Task: estimate the ML-r²SCAN+rVV10 with HSE06 band edges result for Cmc21 BaMgF4(010) on P4/nmm NdOCl(001) (remark: 4f levels left out).
Answer: valence offset (film less substrate) -2.55 eV

Task: estimate the ML-r²SCAN+rVV10 with HSE06 band edges result for trigonal MgCl₂(0001) on a cubic Cs₂SnCl₆(110) substrate.
Answer: valence offset (film less substrate) -0.75 eV

Task: estimate the ML-r²SCAN+rVV10 with HSE06 band edges result for cubic Ar(111) on a palmierite-type Ba₃P₂O₈(0001) substrate.
Answer: valence offset (film less substrate) -5.66 eV

Task: estimate the ML-r²SCAN+rVV10 with HSE06 band edges result for cubic Cs₂GeF₆(111) on a tetragonal PtS(110) substrate.
Answer: valence offset (film less substrate) -5.29 eV

Q: What does ML-r²SCAN+rVV10 with HSE06 band edges give for tetragonal CuGaS₂(110) on a trigonal Te(10-10) substrate?
A: The valence offset (film less substrate) is -0.69 eV.

Task: estimate the ML-r²SCAN+rVV10 with HSE06 band edges result for monoclinic Lu₂SiO₅(11-1) on a cubic Ge(110) substrate, fit 2.
Answer: valence offset (film less substrate) -4.13 eV

Q: What does ML-r²SCAN+rVV10 with HSE06 band edges give for tetragonal ZnF₂(101) on a monoclinic Sc₂Si₂O₇(010) substrate, fit 2?
A: The valence offset (film less substrate) is -1.52 eV.

Q: What does ML-r²SCAN+rVV10 with HSE06 band edges give for trigonal Pr₂O₂Se(0001) on a cubic ZrO₂(111) substrate (remark: 4f levels left out)?
A: The valence offset (film less substrate) is 1.76 eV.

Task: estimate the ML-r²SCAN+rVV10 with HSE06 band edges result for cubic Si(111) on a cubic SiC₂N₄(110) substrate, fit 2.
Answer: valence offset (film less substrate) 2.00 eV

Task: estimate the ML-r²SCAN+rVV10 with HSE06 band edges result for cubic Mg₃NF₃(100) on a zinc-blende AlSb(100) substrate, fit 2.
Answer: valence offset (film less substrate) -3.23 eV

Task: estimate the ML-r²SCAN+rVV10 with HSE06 band edges result for Fm-3m LiCl(100) on Pnma Ca2Si(001).
Answer: valence offset (film less substrate) -5.35 eV

Task: estimate the ML-r²SCAN+rVV10 with HSE06 band edges result for tetragonal CaHCl(001) on a trigonal La₂O₃(0001) substrate.
Answer: valence offset (film less substrate) -0.68 eV

Task: estimate the ML-r²SCAN+rVV10 with HSE06 band edges result for Pm-3m SrZrO3(110) on P4/nmm WO3(001).
Answer: valence offset (film less substrate) 0.65 eV

Task: estimate the ML-r²SCAN+rVV10 with HSE06 band edges result for I41/a SrMoO4(001) on R-3m KLaS2(0001).
Answer: valence offset (film less substrate) -4.28 eV

Task: estimate the ML-r²SCAN+rVV10 with HSE06 band edges result for tetragonal Si₃Ge(110) [diamond structure (100)] on a tetragonal CdAs₂(110) substrate.
Answer: valence offset (film less substrate) 0.34 eV

Q: What does ML-r²SCAN+rVV10 with HSE06 band edges give for P4/nmm WO3(001) on C2/m As2Te3(001)?
A: The valence offset (film less substrate) is -2.32 eV.

Q: What does ML-r²SCAN+rVV10 with HSE06 band edges give for tetragonal Zn₃P₂(100) on an orthorhombic Si₂CN₄(100) substrate?
A: The valence offset (film less substrate) is 2.14 eV.

Q: What does ML-r²SCAN+rVV10 with HSE06 band edges give for cubic RbF(100) on a cubic CsPbBr₃(100) substrate?
A: The valence offset (film less substrate) is -4.01 eV.

Task: estimate the ML-r²SCAN+rVV10 with HSE06 band edges result for rhombohedral CdCN₂(11-20) on a tetragonal Si₃Ge(112) [diamond structure (110)] substrate.
Answer: valence offset (film less substrate) -1.76 eV

Task: estimate the ML-r²SCAN+rVV10 with HSE06 band edges result for tetragonal CaHCl(001) on an orthorhombic BaPdS₂(110) substrate, fit 2.
Answer: valence offset (film less substrate) -3.10 eV

Q: What does ML-r²SCAN+rVV10 with HSE06 band edges give for trigonal BaMg₂As₂(0001) on a grossite CaAl₄O₇(11-1) substrate?
A: The valence offset (film less substrate) is 3.41 eV.

Task: estimate the ML-r²SCAN+rVV10 with HSE06 band edges result for monoclinic Ta₂O₅(100) on a cubic AlAs(100) substrate.
Answer: valence offset (film less substrate) -3.70 eV

Q: What does ML-r²SCAN+rVV10 with HSE06 band edges give for TiO₂(112) [I4₁/amd] on a cubic Ge(110) substrate?
A: The valence offset (film less substrate) is -3.43 eV.

Task: estimate the ML-r²SCAN+rVV10 with HSE06 band edges result for orthorhombic AlInN₂(100) [wurtzite (11-20)] on a hexagonal SrCuAs(10-10) substrate.
Answer: valence offset (film less substrate) -2.16 eV

Q: What does ML-r²SCAN+rVV10 with HSE06 band edges give for Pm-3m SrTiO3(100) on F-43m BN(111)B, fit 2?
A: The valence offset (film less substrate) is -1.54 eV.

Q: What does ML-r²SCAN+rVV10 with HSE06 band edges give for tetragonal SrMoO₄(001) on a monoclinic ZrS₃(001) substrate?
A: The valence offset (film less substrate) is -1.40 eV.

Task: estimate the ML-r²SCAN+rVV10 with HSE06 band edges result for R-3c PrAlO3(11-20) on F-43m AlSb(110) (remark: 4f levels left out).
Answer: valence offset (film less substrate) -3.77 eV

Task: estimate the ML-r²SCAN+rVV10 with HSE06 band edges result for rhombohedral RbDyO₂(10-14) on a SiC(100) [F-43m] substrate (remark: 4f levels left out).
Answer: valence offset (film less substrate) -2.16 eV

Q: What does ML-r²SCAN+rVV10 with HSE06 band edges give for SiC(110) [F-43m] on a rhombohedral NaScO₂(0001) substrate?
A: The valence offset (film less substrate) is -0.88 eV.

Task: estimate the ML-r²SCAN+rVV10 with HSE06 band edges result for tetragonal HgCdTe₂(001) [zincblende (100)] on a monoclinic ZrO₂(11-1) substrate.
Answer: valence offset (film less substrate) 2.94 eV

Q: What does ML-r²SCAN+rVV10 with HSE06 band edges give for cubic In₂Se₃(100) on a hexagonal MoS₂(0001) substrate?
A: The valence offset (film less substrate) is -0.59 eV.

Q: What does ML-r²SCAN+rVV10 with HSE06 band edges give for P-3m1 Ge2Sb2Te5(0001) on F-43m BP(111)B?
A: The valence offset (film less substrate) is 0.39 eV.